Learned estimates of DFT results for materials that may not exist.

1. Sn2SbP (space group R3m): ML-r²SCAN+rVV10 bare plasma frequency ωpl 5.85 eV